Al2Y4S9 (P2_1/c), at 300 K; ML-r2SCAN meta-GGA; isotopically pure lattice thermal conductivity: 1.07 W/(m K)
Sn2Ti3Mn3O16 (Cm), at 300 K; ML-r²SCAN+U; isotopically pure lattice thermal conductivity: 10.4 W/(m K)
Ba8Ca2Bi5AsAt2 (Pc), at 300 K; ML-r²SCAN+rVV10; isotopically pure lattice thermal conductivity: 0.54 W/(m K)
GaIn2CuO5 (C2/m); ML-r2SCAN meta-GGA; mean lattice thermal conductivity with one isotope of each element at 300 K by the Boltzmann equation in r2SCAN: 12.3 W/(m K)
ordered Mg0.5Zn0.5SiAs2 (I-4), at 300 K; ML-r2SCAN meta-GGA; isotopically pure lattice thermal conductivity: 17.3 W/(m K)
Ba2CdHf2O7 (C2/c), at 300 K; ML-r2SCAN meta-GGA; isotopically pure lattice thermal conductivity: 2.52 W/(m K)
copper vanadium selenide (Cu3VSe4) (Fmm2), at 300 K; ML-r2SCAN meta-GGA; isotopically pure lattice thermal conductivity: 4.4 W/(m K)
HoSeBr (Pmmn); ML-r2SCAN meta-GGA; mean lattice thermal conductivity with one isotope of each element at 300 K by the Boltzmann equation in r2SCAN: 3.05 W/(m K)
SnMnSi2O6 (C2/c), at 300 K; ML-r²SCAN+U; isotopically pure lattice thermal conductivity: 3.03 W/(m K)
RhSCl (C2/m), at 300 K; ML-r²SCAN+rVV10; isotopically pure lattice thermal conductivity: 26.0 W/(m K)
CoPr2BaS5 (I4/mcm), at 300 K; ML-r²SCAN+rVV10; isotopically pure lattice thermal conductivity: 1.62 W/(m K)
ordered Sr0.5Ca0.5Zn3Se4 (P4/nbm); ML-r²SCAN+rVV10; mean lattice thermal conductivity with one isotope of each element at 300 K by the Boltzmann equation in r2SCAN: 2.08 W/(m K)
TlCu2AsSe4 (Ama2), temperature: 300; ML-r2SCAN meta-GGA; mean lattice thermal conductivity with one isotope of each element at 300 K by the Boltzmann equation in r2SCAN: 0.39 W/(m K)
SbOI3 (C2), at 300 K; ML-r²SCAN+rVV10; isotopically pure lattice thermal conductivity: 0.68 W/(m K)
CdGe2O5 (P-1); ML-r2SCAN meta-GGA; mean lattice thermal conductivity with one isotope of each element at 300 K by the Boltzmann equation in r2SCAN: 3.8 W/(m K)
Hg2AgBSe4 (R-3), at 300 K; ML-r²SCAN+rVV10; isotopically pure lattice thermal conductivity: 0.303 W/(m K)
GdYBr3 (C2/m), at 300 K; ML-r²SCAN+rVV10; isotopically pure lattice thermal conductivity: 2.63 W/(m K)
K5Tm4Si4Se16F (I-4), at 300 K; ML-r2SCAN meta-GGA; isotopically pure lattice thermal conductivity: 0.41 W/(m K)
magnesium hexafluorostannate (MgSnF6) (R-3), at 300 K; ML-r2SCAN meta-GGA; isotopically pure lattice thermal conductivity: 6.2 W/(m K)
Bi3YBa3 (R3c), temperature: 300; ML-r2SCAN meta-GGA; mean lattice thermal conductivity with one isotope of each element at 300 K by the Boltzmann equation in r2SCAN: 0.75 W/(m K)
tungsten(IV) telluride (WTe2) (Cmce), at 300 K; ML-r²SCAN+rVV10; isotopically pure lattice thermal conductivity: 11.9 W/(m K)
BaIr2SiSe3S (P1), at 300 K; ML-r²SCAN+rVV10; isotopically pure lattice thermal conductivity: 2.11 W/(m K)
SnZnCu2Te2S2 (P-1), at 300 K; ML-r2SCAN meta-GGA; isotopically pure lattice thermal conductivity: 5.6 W/(m K)
palladium(IV) fluoride (PdF4) (Cmce), at 300 K; ML-r²SCAN+rVV10; isotopically pure lattice thermal conductivity: 5.0 W/(m K)
TbSb3Se6 (P2_1/m), at 300 K; ML-r²SCAN+rVV10; isotopically pure lattice thermal conductivity: 1.08 W/(m K)
strontium chlorovanadate (Sr5V3O12Cl) (P6_3/m), at 300 K; ML-r2SCAN meta-GGA; isotopically pure lattice thermal conductivity: 1.12 W/(m K)
Zn2SiS4 (I-42m), at 300 K; ML-r²SCAN+rVV10; isotopically pure lattice thermal conductivity: 13.4 W/(m K)
MnGeTe2 (Pmn2_1), temperature: 300; ML-r²SCAN+rVV10; mean lattice thermal conductivity with one isotope of each element at 300 K by the Boltzmann equation in r2SCAN: 1.91 W/(m K)
BiTlP2S7 (Cmc2_1); ML-r2SCAN meta-GGA; mean lattice thermal conductivity with one isotope of each element at 300 K by the Boltzmann equation in r2SCAN: 0.44 W/(m K)
Cu2CdSnTe4 (I-4), temperature: 300; ML-r2SCAN meta-GGA; mean lattice thermal conductivity with one isotope of each element at 300 K by the Boltzmann equation in r2SCAN: 5.2 W/(m K)
Ta6Mg3O11 (P-3m1), at 300 K; ML-r2SCAN meta-GGA; isotopically pure lattice thermal conductivity: 17.4 W/(m K)
Sn3TeS8 (R-3m), at 300 K; ML-r²SCAN+rVV10; isotopically pure lattice thermal conductivity: 5.5 W/(m K)